Values estimated by a neural network for known or invented materials (not first-principles results):

Compound & Method & Remark & Hole barrier from the first layer into the second [eV] \\
\hline
interface of PbHf0.25Sn0.75O3 with Ba0.5Ca0.5TiO3, strained to KNbO3 (001) & an ML model of a dielectric-dependent hybrid+SOC & this method failed a lab check & 0.38 \\
interface of β-AlIn0.25Ga0.75O3 with β-Al1.25In0.25Ga0.5O3, strained to β-Al0.25In0.25Ga1.5O3 (010) & an ML model of a dielectric-dependent hybrid+SOC & this method failed a lab check & 0.06 \\
interface of potassium tantalate with LaAl0.75In0.25O3, strained to NdGaO3 (001) & an ML model of a dielectric-dependent hybrid+SOC & this method failed a lab check & -0.17 \\
interface of sodium tantalate with sodium niobate, strained to BaHf0.25Ti0.75O3 (001) & an ML model of a dielectric-dependent hybrid+SOC & this method failed a lab check & -0.20 \\
interface of β-AlScO3 with β-Al0.75In0.5Ga0.75O3, strained to β-Al1.25Ga0.75O3 (−201) & an ML model of a dielectric-dependent hybrid+SOC & this method failed a lab check & -0.52 \\
interface of silver niobate with K0.5Na0.5NbO3, strained to SrTiO3 (001) & an ML model of a dielectric-dependent hybrid+SOC & this method failed a lab check & 0.86 \\
interface of β-Al0.5In0.25Ga1.25O3 with β-AlGaO3, strained to β-AlIn0.25Ga0.75O3 (010) & an ML model of a dielectric-dependent hybrid+SOC & this method failed a lab check & 0.12 \\
interface of Ba0.5Pb0.5Hf0.75Ge0.25O3 with potassium tantalate, strained to PrScO3 (001) & an ML model of a dielectric-dependent hybrid+SOC & this method failed a lab check & 0.58 \\
interface of La0.5Y0.5ScO3 with potassium tantalate, strained to YScO3 (001) & an ML model of a dielectric-dependent hybrid+SOC & this method failed a lab check & 0.12 \\
interface of β-Al0.25In0.25Ga1.5O3 with β-(Al0.75In0.25)2O3, strained to β-Al0.25Ga1.75O3 (010) & an ML model of a dielectric-dependent hybrid+SOC & this method failed a lab check & 0.25 \\
β-In0.25Ga1.75O3/β-Al0.25In0.5Ga1.25O3 on β-AlIn0.5Ga0.5O3(001) & an ML model of a dielectric-dependent hybrid+SOC & this method failed a lab check & -0.15 \\
interface of SrZr0.25Ti0.75O3 with lanthanum scandate, strained to LaScO3 (001) & an ML model of a dielectric-dependent hybrid+SOC & this method failed a lab check & 0.21 \\
interface of strontium hafnate with La0.5Y0.5Al0.25Sc0.75O3, strained to Ba0.5Ca0.5TiO3 (001) & an ML model of a dielectric-dependent hybrid+SOC & this method failed a lab check & -0.54 \\
PbZr0.25Ti0.75O3/SrZr0.25Ti0.75O3 on BaSnO3(001) & an ML model of a dielectric-dependent hybrid+SOC & this method failed a lab check & 0.72 \\
interface of potassium tantalate with Sr0.5Ca0.5ZrO3, strained to KTaO3 (001) & an ML model of a dielectric-dependent hybrid+SOC & this method failed a lab check & 0.27 \\
BaHf0.5Ti0.5O3/Ba0.5Pb0.5SnO3 on SrTiO3(001) & an ML model of a dielectric-dependent hybrid+SOC & this method failed a lab check & -0.24 \\
interface of β-Ga2O3 with β-InGaO3, strained to β-AlGaO3 (001) & an ML model of a dielectric-dependent hybrid+SOC & this method failed a lab check & -0.43 \\
KNb0.25Sb0.75O3/KTaO3 on LaScO3(001) & an ML model of a dielectric-dependent hybrid+SOC & this method failed a lab check & -0.15 \\
interface of β-Al0.5In0.5GaO3 with β-AlIn0.5Ga0.5O3, strained to β-Al0.75In0.5Ga0.75O3 (−201) & an ML model of a dielectric-dependent hybrid+SOC & this method failed a lab check & 0.21 \\
interface of lanthanum aluminate with LaAl0.25Y0.75O3, strained to Sr0.5Ca0.5HfO3 (001) & an ML model of a dielectric-dependent hybrid+SOC & this method failed a lab check & 0.15 \\
interface of strontium stannate with calcium stannate, strained to Ba0.5Pb0.5Zr0.5Ti0.5O3 (001) & an ML model of a dielectric-dependent hybrid+SOC & this method failed a lab check & 0.07 \\
interface of KTa0.5Nb0.5O3 with NaNb0.75Sb0.25O3, strained to SrTiO3 (001) & an ML model of a dielectric-dependent hybrid+SOC & this method failed a lab check & 0.18 \\
interface of potassium tantalate with lead hafnate, strained to KTaO3 (001) & an ML model of a dielectric-dependent hybrid+SOC & this method failed a lab check & -0.88 \\
SrHfO3/SrHf0.25Ti0.75O3 on PbTiO3(001) & an ML model of a dielectric-dependent hybrid+SOC & this method failed a lab check & -0.44 \\